Estimates for ideal, clean interfaces

With ML-r2SCAN+rVV10, we obtain for TiAl (101)/Ta2O5 (100) (remark: this method failed a lab check: a work of adhesion's change between two substrates) a work of separation of 1.73 J/m². Calculations on TiAl3 (001)/Fe3Si (110) with ML-r2SCAN+rVV10 yield a work of separation of 3.73 J/m². With ML-r2SCAN+rVV10, we obtain for ScB2 (10-11)/SrHg (100) a work of separation of 1.68 J/m². Calculations on Fm-3m ZrN(100) on R-3m NaRhO2(0001) with ML-r2SCAN+rVV10 (remark: this method failed a lab check: work of separation) yield a work of separation of 0.52 J/m². With ML-r2SCAN+rVV10, we obtain for Cmcm ScGe(111) on Pna21 CdP2(100) (remark: this method failed a lab check: work of separation) a work of separation of 1.03 J/m². Calculations on IrGe (001)/TaRu (111) with ML-r2SCAN+rVV10 yield a work of separation of 4.07 J/m². Calculations on FeRh (110)/Ti5Si3 (10-10) with ML-r2SCAN+rVV10 yield a work of separation of 4.36 J/m². With ML-r2SCAN+rVV10, we obtain for CrO2 (100)/YPO4 (100) (remark: this method failed a lab check: work of separation) a work of separation of 0.96 J/m². Calculations on Pm-3m VTc(111) on Im-3m W(110) with ML-r2SCAN+rVV10 yield a work of separation of 5.14 J/m². Calculations on AgScO2 (11-20)/MgF2 (100) with ML-r2SCAN+rVV10 yield a work of separation of 0.89 J/m². With ML-r2SCAN+rVV10, we obtain for Ti (10-10)/KCl (100) (remark: this method failed a lab check: work of separation) a work of separation of 0.83 J/m². With ML-r2SCAN+rVV10, we obtain for Mo2B (211)/bcc W (110) a work of separation of 5.94 J/m². Calculations on V (110)/Li3P (0001) with ML-r2SCAN+rVV10 (remark: this method failed a lab check: work of separation) yield a work of separation of 1.42 J/m². Calculations on As2Te3 (001)/V2MoO8 (010) with ML-r2SCAN+rVV10 yield a work of separation of 0.62 J/m². With ML-r2SCAN+rVV10, we obtain for TlBr (110)/Ca3AsN (100) a work of separation of 0.97 J/m². With ML-r2SCAN+rVV10, we obtain for Pm-3m Ca3SnO(110) on Pnma Ca3SiO(100) a work of separation of 2.12 J/m². With ML-r2SCAN+rVV10, we obtain for PdTe2 (0001)/Pt2Si (101) a work of separation of 1.81 J/m². Calculations on Ag (100)/YB6 (111) with ML-r2SCAN+rVV10 yield a work of separation of 1.48 J/m². Calculations on CoAl (110)/PbZrO3 (001) with ML-r2SCAN+rVV10 (remark: this method failed a lab check: work of separation) yield a work of separation of 1.36 J/m². Calculations on Fm-3m Pd(110) on Fm-3m LiI(100) with ML-r2SCAN+rVV10 (remark: this method failed a lab check: work of separation) yield a work of separation of 1.07 J/m². With ML-r2SCAN+rVV10, we obtain for TaB2 (10-12)/cubic CdS (110) (remark: this method failed a lab check: work of separation) a work of separation of 1.87 J/m². Calculations on hexagonal La (0001)/Rh (110) with ML-r2SCAN+rVV10 yield a work of separation of 4.58 J/m². With ML-r2SCAN+rVV10, we obtain for YMg (100)/V3Sb (100) a work of separation of 2.72 J/m². Calculations on Pt2Si (100)/CuCrO2 (1-102) with ML-r2SCAN+rVV10 (remark: this method failed a lab check: work of separation) yield a work of separation of 1.38 J/m².